Surrogate-model predictions

[surrogate r2SCAN+rVV10] tetragonal Cu2WS4(001) covered by fcc Pt(100) (remark: this method failed a lab check: work of separation): interfacial work of separation = 1.6 J m-2
[surrogate r2SCAN+rVV10] Pt3Sn(111) on Ta-terminated CuAl2-structured Ta2B(001) (remark: this method has passed no lab check, and failed one on pairs that react): interfacial work of separation = 4.8 J m-2
[surrogate r2SCAN+rVV10] cubic InSb(100) covered by β′-TaRu(110) (remark: this method failed a lab check: work of separation): interfacial work of separation = 2.5 J m-2
[surrogate r2SCAN+rVV10] P-4m2 CdZnTe2(100) [zincblende (110)] on Fd-3m C(111): interfacial work of separation = 1.8 J m-2